Predictions of a model fitted to DFT for known or invented materials (not first-principles results):

- Tl2CaI2Cl4 [I4/mmm]: ML-r2SCAN+U+rVV10 shifted to the HSE06 gap direct absorption onset at α = 10 μm⁻¹ 3.52 eV
- In0.125Al0.25Ga0.625N–GaN heterointerface grown on GaN(0001): ML-HSE06+SOC estimated bandgap of GaN 3.24 eV